BeCo3Si4(2-1-13) slab (space group R3, No. 146) / ML-DFT-PBEsol / work function Φ 4.91 eV
Ge2NbSc2Ta(110) slab (space group P-4m2, No. 115) / ML-DFT-r2SCAN / work function Φ 3.65 eV
CoOs3(105) slab (space group P4/mmm, No. 123) / ML-DFT-r2SCAN / work function Φ 5.12 eV
Ir3FeGa2 (space group P-3m1), (01-12) surface / ML-DFT-r2SCAN / work function Φ 5.01 eV
CrFeTe4(012) slab (space group P-1, No. 2) / ML-r²SCAN+rVV10 / work function Φ 5.01 eV
Y5MgCu4 (space group P4/mmm), (001) surface / ML-DFT-r2SCAN / work function Φ 3.60 eV
Si2Tc (space group I4/mmm), (001) surface / ML-DFT-r2SCAN / work function Φ 4.54 eV
Pt3Si(110) slab (space group Fm-3m, No. 225) / ML-DFT-r2SCAN / work function Φ 5.29 eV
YCoRhGe2 (space group I-4m2), (114) surface / ML-DFT-r2SCAN / work function Φ 4.10 eV
CsTiAg9Ru2O9 (space group Pnma), (201) surface / ML-DFT-r2SCAN / work function Φ 4.20 eV
LaZn (space group Pm-3m), (111) surface / ML-DFT-r2SCAN / work function Φ 2.96 eV
Ba3Bi8Ca2Rh6Sr(1-10) slab (space group P-1, No. 2) / ML-DFT-r2SCAN / work function Φ 3.43 eV
Bi2GaMg5(001) slab (space group I4/mcm, No. 140) / ML-DFT-r2SCAN / work function Φ 3.98 eV
Ag5GaP2(102) slab (space group I4/mcm, No. 140) / ML-DFT-r2SCAN / work function Φ 4.65 eV
HfNb2Fe9 (space group R-3m), (10-14) surface / ML-DFT-r2SCAN / work function Φ 4.00 eV
AuCuGa(100) slab (space group Ama2, No. 40) / ML-DFT-r2SCAN / work function Φ 4.60 eV